Estimated by a model fitted to DFT

According to ML-predicted r²SCAN+rVV10, cubic La2Hf2O7 (110) with a cubic Gd2Sn2O7 (110) overlayer has a work of separation per unit area of 2.82 J/m2.